Estimated by a model fitted to DFT

At the estimated r²SCAN+rVV10 level, a NbSe2(0001) (P63/mmc)/Ni3Si(100) (Pm-3m) stack shows a work of separation per unit area of 2.31 J/m2.

According to estimated r²SCAN+rVV10, I41md NbP(001) on Pm-3n Nb3Ge(100) has a work of separation per unit area of 4.36 J/m2.

According to estimated r²SCAN+rVV10, Pm-3n W(111) on Pm-3n Nb3Pt(111) has a work of separation per unit area of 6.39 J/m2.

At the estimated r²SCAN+rVV10 level, a WC(10-10) (P-6m2)/TbTe(100) (Fm-3m) stack shows a work of separation per unit area of 2.04 J/m2.

According to estimated r²SCAN+rVV10, a Ba2Nb5O9(001) (P4/mmm)/Al(100) (Fm-3m) stack has a work of separation per unit area of 1.25 J/m2.

According to estimated r²SCAN+rVV10, an AgAlS2(101) (I-42d)/PbClF(001) (P4/nmm) stack has a work of separation per unit area of 0.37 J/m2.

According to estimated r²SCAN+rVV10, a Te2O5(001) (P21)/GaN(10-10) (P63mc) stack has a work of separation per unit area of 1.32 J/m2.

According to estimated r²SCAN+rVV10, a RuO2(110) (P42/mnm)/TaRu(110) (P4/mmm) stack has a work of separation per unit area of 4.43 J/m2.

According to estimated r²SCAN+rVV10, Pm-3m NbRh3(110) on Fd-3m HfW2(100) has a work of separation per unit area of 5.75 J/m2.

According to estimated r²SCAN+rVV10, a W2B(101) (I4/mcm)/Ni2Si(101) (Pnma) stack has a work of separation per unit area of 5.05 J/m2.

According to estimated r²SCAN+rVV10, an Y5Ge3(10-10) (P63/mcm)/Pb(111) (Fm-3m) stack has a work of separation per unit area of 1.89 J/m2.

According to estimated r²SCAN+rVV10, the Al2O3(0001) (corundum type)/K(110) interface (remark: this method failed a lab check: a work of adhesion's change between two substrates) has an interface separation energy of 0.81 J/m2.